To the reader: each result here is what a machine-learned model estimates the named functional would give, not a calculation or measurement. Some random noise has been added.

Within ML-r²SCAN+rVV10, the relaxed separation energy per unit area for Cu(111) on corundum-structured In2O3(01-12) with B at an areal density of 11.0 nm^-2 where the two meet (remark: this method failed a lab check: a work of adhesion's change between two substrates) comes to 2.2 J/m^2.
The ML-r²SCAN+rVV10 functional places the relaxed separation energy per unit area for Y(0001) in contact with Ta2C(01-11) across an interface containing a sheet density of 1.0e15 Cl atoms per cm² (remark: this method has passed no lab check, and failed one on pairs that react) at about 0.9 J/m^2.
Note that the ML-r2SCAN meta-GGA relaxed separation energy per unit area for the Fe(110)/O-terminated PdCoO2(0001) interface with 2.9 N atoms per square nanometre (remark: not checked against measurements) is about 2.9 J/m^2.
For an overlayer of Sb(0001) on Ta-terminated Ta2N(0001) with N at 1.44 monolayer coverage at the buried interface (remark: not checked against measurements), the ML-r2SCAN meta-GGA impurity-modified work of separation is 0.1 J/m^2.
Based on ML-r2SCAN meta-GGA, the relaxed film-substrate work of separation for a layer of Co(0001) on a substrate of LiF(001) with a sheet density of 4.8e14 S atoms per cm² sandwiched between them (remark: not checked against measurements) is estimated at about 0.1 J/m^2.
Going by ML-r2SCAN meta-GGA, the work of separation (relaxed, with the impurity staying on whichever surface gives the lower energy) for the Sb(0001)-on-CoSi2(111) interface carrying an amount of Al equivalent to 0.71 ML (remark: not checked against measurements) should be 0.5 J/m^2.
The predicted film-substrate work of separation (including relaxation, with the impurity remaining on the surface where it is more stable) for Pd(001) on RuO2(101) with S at 0.70 monolayer coverage where the two meet (remark: not checked against measurements), using ML-r2SCAN meta-GGA, is about 0.32 J/m^2.
Result for LiTaO3(11-20) coated with Ni(001), with 12.3 atoms of Al per square nanometre at the boundary (remark: this method failed a lab check: a work of adhesion's change between two substrates), ML-r²SCAN+rVV10 level, work of separation (relaxed separated slabs minus the joined interface, per unit area, with the impurity on its preferred side): 2.1 J/m^2.
The relaxed separation energy per unit area obtained with ML-r2SCAN meta-GGA for a layer of Au(111) on a substrate of Ti-terminated TiB2(0001) with C at 14.4 atoms per nm² sandwiched between them (remark: not checked against measurements) is 0.51 J/m^2.
If ML-r2SCAN meta-GGA is used for the interface between RuAl(110) and TaB(111) containing C at a coverage of 3/4 ML (remark: not checked against measurements), the resulting relaxed separation work (lower of the values for leaving the impurity on the film or on the substrate) is 2.7 J/m^2.
Next is the Zn(0001)/Li2O(110) junction incorporating 1/2 ML of B (remark: this method failed a lab check: a work of adhesion's change between two substrates), where ML-r²SCAN+rVV10 puts the work of separation (relaxed, with the impurity staying on whichever surface gives the lower energy) at 0.9 J/m^2.
In this work, the relaxed adhesion energy (work per area to split the interface, minimized over which surface keeps the impurity) for the Au(111)/Ta2Si(112) interface with 8.0 atoms/nm² of H (remark: this method has passed no lab check, and failed one on pairs that react) at the ML-r²SCAN+rVV10 level is 2.0 J/m^2.
Our ML-r2SCAN meta-GGA estimate of the film-substrate work of separation (including relaxation, with the impurity remaining on the surface where it is more stable) for Ag(111) on TaN-terminated Ta2N(11-21) with B at a coverage of 1/2 ML between them (remark: not checked against measurements) is 2.1 J/m^2.
